Values estimated by a neural network for known or invented materials

When PdSn3O8 (space group R-3m) is calculated with ML-DFT-r2SCAN, the total infrared intensity is 8370 km/mol.
We ran ML-DFT-r2SCAN on rhombohedral MgPdF6 (space group R-3) and found that its total infrared intensity is 2156 km/mol.